1. amorphous MgTiLaOx (Mg:Ti:La = 82:14:4): ML-DFT (r2SCAN) (remark: a learned potential made the glass) estimated band gap E_g including band-tail states 3.36 eV
2. amorphous Ge38As7Te39Se16: ML-hybrid DFT (HSE06) (remark: a learned potential made the glass) estimated band gap excluding tail states 1.39 eV